Approximate values from a learned model for possibly hypothetical materials (not simulated directly)

| Crystal | Space group | System | Functional | Remark | Result |
|---|---|---|---|---|---|
| amorphous Si13Sb21Ga15S51 | - | - | ML-r²SCAN+D3 | a learned potential made the glass | energy of formation (E_form) -0.46 eV per atom |
| bcc Sb | - | Sc in dilute solid solution | ML-DFT (r2SCAN) | - | solution energy E_sol (elemental solute reference) -1.46 eV |
| BaLuSeO₅ | I4/mmm | - | ML-DFT (r2SCAN) | - | mh* 2.40 m₀ |
| Sc | Im-3m | dilute Si solute | ML-DFT (r2SCAN) | - | solution energy E_sol (elemental solute reference) -1.39 eV |
| Rh(001) bonded to TiAl-ended Ti₃AlN(001) | - | - | ML-r²SCAN+rVV10 | this method failed a lab check | W_sep 5.43 J/m2 |
| Se | R3̄ | (011̄2) surface plane | ML-r²SCAN+D4 | - | surface energy σ 0.16 J/m2 |
| Cu₃Au(111) bonded to AlN(112̄0) | - | - | ML-r²SCAN+rVV10 with HSE06 band edges | - | Schottky barrier to the conduction band 3.10 eV |
| Y₇Rh₃ | P6₃mc | - | ML-r²SCAN, quasi-harmonic to first order | - | αV/3 at 300 K (r2SCAN) 11.0 10⁻⁶/K |
| Sr₂ZnO₃ | P4̄2m | - | ML-DFT (r2SCAN) | without LO-TO splitting | top zone-centre optical mode 525 cm^-1 |
| glassy Ge₁₃Sb₉Se₇₈ | - | - | an ML model of a learned potential | - | mass density 4.31 g/cc |
| PtTe2 on CdTe(001) | - | - | ML-DFT (r2SCAN) | - | interface energy 0.63 J/m2 |
| CsGeAt3 | R3m | - | ML-r²SCAN+rVV10 | - | mh* 0.148 m₀ |